| Crystal | Space group | System | Theory | Remark | Result |
|---|---|---|---|---|---|
| Ba9Sb2Te6 | P-31m | - | ML-r2SCAN+rVV10 | - | estimated bandgap 1.01 eV |
| AlAs0.1875P0.8125/In0.25Al0.75P heterojunction on a (001) GaAs substrate | - | - | ML-HSE06+SOC | this method failed a lab check | conduction band offset of In0.25Al0.75P with respect to AlAs0.1875P0.8125 0.16 eV |
| amorphous Ge4Te40Se56 (at.%) | - | - | ML-r2SCAN with HSE06's shift | a learned potential made the glass; this method failed a lab check | estimated Tauc optical gap 0.85 eV |
| Pnma SrSnO3(010) on Immm RbO(013), fit 3 | - | - | ML-r2SCAN+rVV10 with HSE06 band edges | - | valence band offset of SrSnO3 with respect to RbO -2.23 eV |
| WGe3P2 | P1 | - | ML-r2SCAN meta-GGA | - | optical dielectric constant 19.4 |
| Nb3Ir on Si(110), with segregated Li | - | - | ML-r2SCAN with HSE06 band edges | this method failed a lab check | n-type Schottky barrier height 0.39 eV |
| Li4O5Te5Zn8 | Pnnm | temperature: 300 | ML-r2SCAN meta-GGA | - | r2SCAN-BTE orientationally averaged lattice thermal conductivity at 300 K in the isotopically pure limit 2.21 W/(m·K) |
| La-Sn compound La3Sn | Pm-3m | (111) face | ML-r2SCAN+rVV10 | - | surface energy σ 0.92 J m-2 |